Crystal, Symmetry, Theory, Worst-axis ρ0λ [×10⁻¹⁶ Ω m²]
Hf2Zn3Cu, P-62m, ML-r²SCAN, 25.4